{"compound": "TiAl(101)–YTaO4(010) interface", "method": "ML-r²SCAN+rVV10 with HSE06 band edges", "ΦBn [eV]": 0.96}
{"compound": "Fe(110)–SrMoO4(001) interface", "method": "ML-r²SCAN+rVV10 with HSE06 band edges", "ΦBn [eV]": 0.86}